Estimated by a model fitted to DFT

P-31m Ta2N(0001)/Pm-3m MgAu(111) stack
functional: estimated r²SCAN+rVV10
work of separation W_sep: 3.21 J/m²

Fm-3m NaI(110)/F-43m InAs(110) stack
functional: estimated r²SCAN+rVV10
work of separation W_sep: 0.55 J/m²

I4/mmm TiAl3(112) on Pm-3m ErMg(110)
functional: estimated r²SCAN+rVV10
work of separation W_sep: 2.42 J/m²

P6/mmm TaB2(0001)/Pm-3m NdZn(110) stack
functional: estimated r²SCAN+rVV10
work of separation W_sep: 3.43 J/m²